{"compound": "In0.5Al0.1875Ga0.3125As0.375P0.625/In0.25Al0.5625Ga0.1875As heterojunction on a (001) In0.75Al0.25As substrate", "method": "ML-HSE06 + SOC", "remark": "this method failed a lab check", "valence-band offset (In0.5Al0.1875Ga0.3125As0.375P0.625 minus In0.25Al0.5625Ga0.1875As) [eV]": 0.0}
{"compound": "In0.0625Al0.9375As0.6875Sb0.3125/InAs0.0625P0.9375 heterojunction on a (001) GaAs substrate", "method": "ML-HSE06 + SOC", "remark": "this method failed a lab check", "valence-band offset (In0.0625Al0.9375As0.6875Sb0.3125 minus InAs0.0625P0.9375) [eV]": 0.4}